Machine-learning estimates for possibly hypothetical materials (not first-principles results):

TlHoS2 (space group R-3m) by ML-r2SCAN+rVV10 -> vibrational free energy (100 K) 19.1 meV/atom
GaC4Si2H4F3 (space group C2/c) by ML-r2SCAN+rVV10 -> vibrational free energy (100 K) 150.8 meV/atom
SbAs3S6 (space group P2_1/m) by ML-r2SCAN+rVV10 -> vibrational free energy (100 K) 29.5 meV/atom
Ba2Sc(BO3)2Cl (space group P2_1/m) by ML-DFT-r2SCAN -> vibrational free energy (100 K) 78.3 meV/atom